These calculated values have been blurred a little, so none is exact

crystal & case & theory & remark & transition level above valence band (+2/+1) [eV] \\
\hline
hafnon, HfSiO4 & Si_Hf substitutional defect next to substitutional La on the Hf site & approximate HSE06 & the host may rearrange around La_Hf–Si_Hf(+1) & 0.3 \\